Surrogate-model predictions

compound	theory	remark	W_sep [J/m²]
P6/mmm SrPd5(10-10) on P4/nmm TaMoN(001)	ML-predicted r2SCAN+rVV10	-	2.41
Ga(010) on a ZrO2-terminated BaZrO₃(001) (cubic perovskite type) substrate	ML-predicted r2SCAN+rVV10	this method failed a lab check: a work of adhesion's change between two substrates	0.8
P63/mmc Ti2AlN(10-10) on P63/mmc Er(0001)	ML-predicted r2SCAN+rVV10	-	2.29
Ibam Ti6Ge5(011) on Fddd TiSi2(111)	ML-predicted r2SCAN+rVV10	-	3.07
cubic La(100)/tetragonal Y₂BiO₂(103)	ML-predicted r2SCAN+rVV10	-	1.66
A15 Nb₃Te(111)/cubic Laves phase NdPt₂(100)	ML-predicted r2SCAN+rVV10	-	3.59
orthorhombic CoB(210)/cubic AlAs(110)	ML-predicted r2SCAN+rVV10	this method failed a lab check: work of separation	1.84
L21 Co₂MnSn(100)/tetragonal NbRu(101)	ML-predicted r2SCAN+rVV10	-	4.67
chalcopyrite AgAlTe₂(110)/cubic Cs₂PbCl₆(100)	ML-predicted r2SCAN+rVV10	-	0.24
rhombohedral NiS(11-20)/α-Al(111)	ML-predicted r2SCAN+rVV10	-	2
cubic V₃Sb(110)/body-centered cubic V(100)	ML-predicted r2SCAN+rVV10	-	5.15
Fm-3m YP(100) on Fddd TiGe2(111)	ML-predicted r2SCAN+rVV10	-	0.98
P4/nmm AgLaOS(001) on Fm-3m LiF(100)	ML-predicted r2SCAN+rVV10	-	0.46
body-centered cubic Na(110)/tetragonal FeNi(001)	ML-predicted r2SCAN+rVV10	-	1.21
tetragonal Nb₃B₂(100)/tetragonal TaO₂(110)	ML-predicted r2SCAN+rVV10	-	2.71
CsCl-type VTc(100)/orthorhombic AuSn₄(010)	ML-predicted r2SCAN+rVV10	-	3.4